Ra3SrBi2O9 (P-3m1) / ML-r²SCAN shifted to the HSE06 gap / index of refraction for c-polarized light (589 nm) 2.38